Estimates for ideal, clean interfaces

Crystal; Theory; Remark; Result
cubic Pd₃Sn (111)/cubic CoAl₂O₄ (111) interface; surrogate r2SCAN+rVV10; this method failed a lab check: work of separation; ideal work of separation (W_sep) 1.3 J/m2
Im-3m Na(110) on Im-3m K(100); surrogate r2SCAN+rVV10; -; ideal work of separation (W_sep) 0.3 J/m2
hexagonal Ti₃Se₄ (10-10)/rhombohedral SrCN₂ (01-12) interface; surrogate r2SCAN+rVV10; this method failed a lab check: work of separation; ideal work of separation (W_sep) 1 J/m2
hexagonal Ti₂InN (0001)/cubic LaS (100) interface; surrogate r2SCAN+rVV10; -; ideal work of separation (W_sep) 2 J/m2
antifluorite-type Li₂O (110)/Ga (010) interface; surrogate r2SCAN+rVV10; this method failed a lab check: a work of adhesion's change between two substrates; separation work 0.9 J/m2
R-3c LaCuO3(11-20) on Pnma CaTiO3(010); surrogate r2SCAN+rVV10; this method failed a lab check: work of separation; ideal work of separation (W_sep) 1.3 J/m2
tetragonal FePd (001)/hexagonal MnAs (10-10) interface; surrogate r2SCAN+rVV10; -; ideal work of separation (W_sep) 3 J/m2
hexagonal CuS (0001)/cubic CoSi₂ (111) interface; surrogate r2SCAN+rVV10; -; ideal work of separation (W_sep) 2 J/m2
Pm-3m RuAl(100) on P41212 Ti5Si4(101); surrogate r2SCAN+rVV10; -; ideal work of separation (W_sep) 6.1 J/m2
Fm-3m RbI(100) on R-3c NaNO3(10-14); surrogate r2SCAN+rVV10; -; ideal work of separation (W_sep) 0.3 J/m2
tetragonal TiAl₃ (101)/B2 PrCd (100) interface; surrogate r2SCAN+rVV10; -; ideal work of separation (W_sep) 2.6 J/m2
L12 ThRh₃ (100)/cubic ZnSe (110) interface; surrogate r2SCAN+rVV10; this method failed a lab check: work of separation; ideal work of separation (W_sep) 2.4 J/m2